Estimates from a network trained on simulations for real and hypothetical materials.

[ML-r2SCAN with spin–orbit coupling] C22H15I2N6P (space group No. 1): VB spin splitting = 7.71 meV
[ML-r2SCAN with spin–orbit coupling] Au31InS16 (space group No. 166): VB spin splitting = 0.00 meV
[ML-r2SCAN with spin–orbit coupling] Hg2TeBr3 (space group P21/c): VB spin splitting = 0.00 meV
[ML-r2SCAN with spin–orbit coupling] Ba3Pb4Br4O5 (space group No. 115): VB spin splitting = 4.05 meV